Estimated by a model fitted to DFT

[ML-estimated HSE06] bulk hexagonal BN, Cd on B's site next to interstitial H (remark: shallow levels aren't counted): transition level below conduction band (0/-2) = 0.8 eV